Estimates for ideal, clean interfaces

We ran surrogate r2SCAN+rVV10 on C(0001) (P6$_{3}$/mmc) on YGa$_{2}$(10$\bar{1}$1) (P6/mmm) and found that its work of separation per unit area is 0.34 J/m2.